AlSnTe3 (P-31m) by ML-r2SCAN+rVV10, quasi-harmonic to first order -> r2SCAN-calculated average linear thermal expansivity at T = 300 K 11.0 ×10⁻⁶ K⁻¹
In2As7Pd7S10 (C2/m) by ML-DFT-r2SCAN -> bulk modulus B0 85 GPa
amorphous Si59Ti41 oxynitride with 26% N by an ML model of a learned potential -> mass density 3.11 g/cc
La2TeS2 (R3m) by ML-r2SCAN and r2SCAN+rVV10 -> static dielectric constant κ 16.3
Ra2Ba2CuAsS3 (P63/mmc), neutral As vacancy, As-rich by ML-r2SCAN+rVV10 -> energy of formation 3.68 eV
silica (001) [I-42d] deposited on tetragonal selenium dioxide (100) by ML-r2SCAN+rVV10 with HSE06 band edges -> valence band offset (film relative to the substrate) -1.66 eV
BaAg2O4 (I41/a), (101) surface, from the bulk band edges by ML-DFT-HSE06 -> ionization energy 5.27 eV
amorphous As72Ti14Al14 oxynitride with 22% N by ML-DFT-r2SCAN (remark: a learned potential made the glass) -> E_form -1.83 eV atom⁻¹